ML estimates for real and hypothetical materials (not simulated directly)

Within ML-r2SCAN with HSE06 band edges, Ni_i in tetragonal Ag2BeSiS4 (I-4) (in the growth that favours it most) (remark: further charges may be stable) is found to have a defect formation energy E^f for a mid-gap Fermi level of 1.86 eV. The (101) surface of V2BiPd4Pt4 (Pnnm) was studied in ML-r²SCAN, where its surface energy γ equals 1.51 J/m2. Within ML-r²SCAN, the (001) surface of Ti3FePd12 (P4/mmm) is found to have a surface energy γ of 1.85 J/m2. Within ML-r²SCAN, orthorhombic Rb2PtSe2 (Immm) is found to have a compression modulus of 32.8 GPa. Li6MnGa (R-3m) was studied in ML-r²SCAN, where its compression modulus equals 24.7 GPa. Within ML-r²SCAN, melt-quenched amorphous As–Se (28 at.% As and 72 at.% Se) (remark: a learned potential made the glass) is found to have a static k value of 10.2. Fm-3m NdSe(100) on R3m GeTe(11-20) was studied in ML-r2SCAN+rVV10 with HSE06 band edges (remark: this method failed a lab check; 4f levels left out), where its φ_Bn equals 0.36 eV. monoclinic ErWO4Cl (C2/m) was studied in ML-r²SCAN (remark: without LO-TO splitting), where its highest Γ-point phonon frequency equals 1007 1/cm. Within ML-r²SCAN, tetragonal Cs2Ag2OF2 (I4/mmm) is found to have a predicted bandgap energy of 1.27 eV. Within ML-r²SCAN, an amorphous SiO2/HfO2 stack with a layer of scandium oxide at a cation areal density of 10.9×10¹⁴ cm⁻² (remark: a learned potential made the glass; this method failed a lab check; the HfO2 is largely crystalline) is found to have a threshold voltage shift of -0.118 V. melt-quenched amorphous titanium tantalum silicon oxide (Ta/(Ti+Ta+Si) = 0.24, Si/(Ti+Ta+Si) = 0.17) was studied in ML-r2SCAN+rVV10 (remark: a learned potential made the glass), where its E equals 98 GPa. Within ML-r²SCAN, Al and Y on each other's sites in TbYAlAs (R3m) (charge: 0) is found to have an energy required to interchange two atoms on nearby lattice sites of 3.71 eV. Within ML-r2SCAN on a learned potential's paths, diffusion of interstitial Pr in cubic Pr2O3 (Ia-3) (ion charge: 3, path: the easiest) is found to have a migration energy ΔE_m of 1.22 eV. Within ML-r²SCAN, the (0001) surface of trigonal Y20Sc3In5Sn2 (P312) is found to have a work function φ of 3.23 eV. The (210) surface of cubic Hf3Si (Pm-3n) was studied in ML-r²SCAN, where its surface energy γ equals 1.78 J/m2. Neutral V_O in orthorhombic CaFe4(PO4)2(SO4)4 (Fddd) (O-rich) was studied in ML-r2SCAN+rVV10, where its defect formation enthalpy ΔH_f equals 2.56 eV. Within ML-r²SCAN, a Ba contact to BeTe (001) is found to have an interfacial energy of -2.84 J/m2. melt-quenched amorphous Ge–Te–Se (18 at.% Ge, 43 at.% Te and 39 at.% Se) was studied in ML-r2SCAN+rVV10 (remark: a learned potential made the glass), where its mass density (ρ) equals 4.90 g cm⁻³. Within ML-r2SCAN+rVV10, hexagonal Th5PtSb3 (P63/mcm) is found to have a shear modulus of 40.2 GPa. Within ML-r2SCAN+rVV10, TePO3 in bilayer form (remark: this method failed a lab check) is found to have a separation work of 0.286 J/m2. Within an ML model of a dielectric-dependent hybrid + spin-orbit coupling, the LaGaO3/Ag0.5K0.5NbO3 interface, strained to K0.5Na0.5NbO3 (001) (remark: this method failed a lab check) is found to have a CBO (K0.5Ag0.5NbO3 − LaGaO3) of -2.54 eV. Within ML-r²SCAN, the Sc_Au + Au_Sc antisite pair in rhombohedral Sc4AgAu2Zn (R-3m) (charge: 0) is found to have an energy required to interchange two atoms on nearby lattice sites of 1.83 eV. Within ML-r²SCAN, rhombohedral Co11Ir2Os2Pt8 (R-3) is found to have an ω_p of 3.54 eV. the crystalline Mo3VC4/amorphous ZrO2 interface was studied in ML-r²SCAN (remark: a learned potential made the glass; this method failed a lab check), where its eWF equals 4.22 eV. Within ML-r²SCAN, Mg_Al in hexagonal AlN (P63mc) (remark: further charges may be stable) is found to have an E(0/−) - E_VBM of 0.86 eV. tetragonal LaPd2GeIr (P4/nmm) was studied in ML-r²SCAN, where its predicted bandgap energy equals 0.00 eV. Within ML-r²SCAN, MnRu7 (Immm) is found to have a direction-averaged coefficient of linear thermal expansion (CLTE) at 300 K of 7.7 10⁻⁶/K. amorphous Sb30Al5Se60S5 was studied in an ML model of a learned potential, where its mass density (ρ) equals 4.96 g cm⁻³. Within ML-r2SCAN+rVV10 with HSE06 band edges, P-4m2 Si3Ge(112) [diamond structure (110)] on P42/nmc ZrO2(101), fit 2 is found to have a VBO (Si3Ge − ZrO2) of 4.16 eV. Within ML-r²SCAN, the Cu_Sc + Sc_Cu antisite pair in orthorhombic CuScGeSe3 (Cmcm) (charge: 0) is found to have an energy required to interchange two atoms on nearby lattice sites of 1.35 eV. orthorhombic MnFe8Ni3 (Pmmm) was studied in ML-r²SCAN, where its compression modulus equals 167 GPa. MgIrPdAl (F-43m) was studied in ML-r²SCAN, where its predicted bandgap energy equals 0.00 eV.